Values estimated by a neural network (not first-principles results).

Calculations on a (110) slab of GdTiSb2Rh2 (Pmmm) with ML-RPBE yield an energy of adsorption of CO (GGA-RPBE) of -1.6 eV.

Calculations on corundum-type Al2O3(11−20) with a Ce(111) overlayer with ML-r2SCAN+rVV10 with HSE06 band edges yield an electron barrier height of 2.6 eV.

With ML-r²SCAN, we obtain for the neutral Rh vacancy (VRh) in Zr2RhIrBi2 (Pm) (Rh-rich conditions) an energy of formation of 2.7 eV.

With ML-r2SCAN+rVV10, we obtain for CsAuZrSe3 (Cmcm) an E_f of -1.3 eV/atom.

With ML-r²SCAN, we obtain for cadmium zirconate (R3c) (remark: without LO-TO splitting) a top zone-centre optical mode of 731 1/cm.

Calculations on a (1-20) slab of CuTi2O5 (P-1) (from the bulk band edges) with ML-r2SCAN+U yield an ionization potential of 6.8 eV.

Calculations on crystalline TiWC2 on amorphous HfO2 with 7 O/nm² between them with ML-r²SCAN (remark: a learned potential made the glass) yield an unrelaxed work of separation of 2.9 J m⁻².

With ML-r2SCAN with HSE06 band edges, we obtain for a TiCu/SiGe(001) stack (remark: this method failed a lab check) an electron barrier height of 0.5 eV.